Note: every value here is a machine-learned estimate of the named method's result; none was calculated or measured. Some random noise has been added.

Modelling the B_i defect and a single Nb atom replacing Si on neighbouring sites in SiGe (F-43m) with ML-estimated HSE06, one finds that the binding energy (cost of moving the two defects far apart, all species neutral) is 1.7 eV.
Turning to the 1NN complex of the Ca_Ge substitutional defect with one Hf atom in place of a host Ge atom in SiGe (F-43m), the ML-estimated HSE06 neutral-pair binding energy (positive when the pair is more stable than its separate neutral parts) amounts to 1.0 eV.
The ML-estimated r2SCAN number for the interfacial segregation energy (energy at the preferred interface site, taking the semiconductor interior as zero) of an extra B atom between lattice sites sitting between the YRh5 film and the Si(110) surface (remark: an idealized interface) is -4.11 eV.
ML-estimated HSE06 predicts the binding energy (energy released when two neutral defects form a neutral pair) for a defect pair in Ge with substitutional Nb next to a single H atom replacing Ge to be 2.64 eV.
ML-estimated r2SCAN puts the relaxed work of separation for a film of Ir(111) on rhombohedral MoB2-type MoB2(10-14) with 0.17 ML of B at the interface (remark: not checked against measurements) at 3.9 J/m².
The value we adopt for the ML-estimated HSE06 binding energy (cost of moving the two defects far apart, all species neutral) of SiGe, ordered as zinc blende (the real alloy is random) with Nb occupying one Ge site sitting right next to a single Nb interstitial is 1.6 eV.
